Surrogate-model predictions

At the ML-HSE06 level, a defect pair of chlorine on the oxygen site and tin on the aluminum site (Cl_O–Sn_Al) in α-Al2O3 (space group R-3c) (remark: shallow levels aren't counted) shows a charge-state transition level (2+/0) referenced to the VBM of 5.12 eV.

At the estimated r2SCAN level, chromium hopping between interstitial positions in HfO2 (space group Pca21) (polar orthorhombic, +6 charge state) shows a migration barrier of 2.34 eV.

According to ML-HSE06, a defect pair of nitrogen on the carbon site and interstitial cobalt (N_C–Co_i) in 4H-SiC has a pair binding energy for (N_C–Co_i)× from N_C• + Co_i′ (positive means attraction) of 0.98 eV.

At the ML-predicted HSE06 level, a defect pair of interstitial beryllium and interstitial hydrogen (Be_i–H_i) in beta-Si3N4 (remark: shallow levels aren't counted) shows a charge-state transition level (3+/1+) referenced to the VBM of 1.17 eV.

At the surrogate HSE06 level, a defect pair of interstitial iron and interstitial hydrogen (Fe_i–H_i) in monoclinic ZrO2 (remark: shallow levels aren't counted) shows a charge-state transition level (0/1-) referenced to the VBM of 4.2 eV.

According to ML-estimated HSE06, a defect pair of carbon on the oxygen site and silicon on the zinc site (C_O–Si_Zn) in wurtzite ZnO has a pair binding energy for (C_O–Si_Zn)• from C_O′ + Si_Zn•• (positive means attraction) of 1.72 eV.

According to ML-estimated r2SCAN, tellurium hopping between interstitial positions in GaAs (space group F-43m) (zinc-blende, neutral) has a migration barrier of 0.93 eV.

At the estimated HSE06 level, a defect pair of substitutional barium and interstitial cobalt (Ba_Si–Co_i) in diamond cubic Si (space group Fd-3m) shows a pair binding energy for neutral pair from neutral constituents (positive means attraction) of 1.33 eV.

According to ML-estimated HSE06, a defect pair of molybdenum on the indium site and phosphorus on the oxygen site (Mo_In–P_O) in bixbyite In2O3 (space group Ia-3) has a pair binding energy for (Mo_In–P_O)••••••• from Mo_In•• + P_O••••• (positive means attraction) of -2.87 eV.

According to ML-HSE06, a defect pair of manganese on the aluminum site and interstitial potassium (Mn_Al–K_i) in w-AlN (remark: shallow levels aren't counted) has a charge-state transition level (0/1-) referenced to the VBM of 5.56 eV.

According to ML-predicted HSE06, a defect pair of phosphorus on the oxygen site and sulfur on the oxygen site (P_O–S_O) in β-Ga2O3 (space group C2/m) (remark: shallow levels aren't counted) has a charge-state transition level (1+/1-) referenced to the VBM of 2.97 eV.

At the ML-estimated HSE06 level, Ag on Cu's site next to P on O's site in Cu2O (space group Pn-3m) (remark: shallow levels aren't counted) shows a charge-state transition level (1+/0) referenced to the VBM of 0.29 eV.

According to ML-HSE06, a defect pair of interstitial hydrogen and interstitial nitrogen (H_i–N_i) in rutile (TiO2) has a pair binding energy for (H_i–N_i)••• from H_i• + N_i•• (positive means attraction) of 0.16 eV.

At the ML-predicted HSE06 level, a defect pair of beryllium on the gallium site and interstitial iron (Be_Ga–Fe_i) in wurtzite GaN (space group P63mc) (remark: shallow levels aren't counted) shows a charge-state transition level (1+/0) referenced to the VBM of 1.73 eV.

At the ML-HSE06 level, a defect pair of arsenic on the nitrogen site and sulfur on the nitrogen site (As_N–S_N) in sinoite (Si2N2O) (remark: shallow levels aren't counted) shows a charge-state transition level (1+/1-) referenced to the VBM of 4.77 eV.

According to estimated HSE06, a defect pair of sulfur on the oxygen site and yttrium on the zirconium site (S_O–Y_Zr) in HfZrO4 (space group Pc) (an ordered alloy) (remark: shallow levels aren't counted) has a charge-state transition level (1-/3-) referenced to the VBM of 5.54 eV.